ML estimates for known or invented materials:

We ran ML-DFT (r2SCAN) on calcium tin fluoride (CaSnF6) (space group R-3, rhombohedral) and found that its hole effective mass in the ab plane is 16 m₀. We ran ML-r2SCAN+rVV10 on Hg3AsSe4Br (space group P63mc, hexagonal) and found that its hole effective mass in the ab plane is 1.9 m₀. We ran ML-DFT (r2SCAN) on rubidium strontium beryllium chloride (Rb2SrBe2Cl8) (space group R-3m, rhombohedral) and found that its hole effective mass in the ab plane is 4 m₀. We ran ML-DFT (r2SCAN) on calcium hafnium titanium oxide (CaHfTiO6) (space group P-31c, trigonal) and found that its hole effective mass in the ab plane is 4 m₀. We ran ML-r2SCAN+rVV10 on Cs3Ba2Cl2Br5 (space group I4/mmm) and found that its hole effective mass in the ab plane is 4 m₀. When ordered ZrSi10.5Sn1.5O26 (space group P3121, trigonal) is calculated with ML-DFT (r2SCAN), the hole effective mass in the ab plane is 23 m₀. We ran ML-r2SCAN+rVV10 on Rb2SCl4 (space group I4/mmm) and found that its hole effective mass in the ab plane is 9 m₀. When La6ZnGe2S14 (space group P3, trigonal) is calculated with ML-DFT (r2SCAN), the hole effective mass in the ab plane is 1.6 m₀.